Predictions of a model fitted to DFT for possibly hypothetical materials (not calculations).

- K0.5Ag0.5NbO3–LaAlO3 heterointerface on PbTiO3(001): an ML model of a dielectric-dependent hybrid + spin-orbit coupling (remark: this method failed a lab check) conduction band offset Ec(LaAlO3) − Ec(K0.5Ag0.5NbO3) 2.35 eV